Estimated by a model fitted to DFT

We ran surrogate HSE06 on Lu substituting for Hf paired with an O-on-Hf antisite in baddeleyite-type hafnium dioxide (remark: shallow levels aren't counted) and found that its (0/+) defect level above the top of the valence band is 1.13 eV.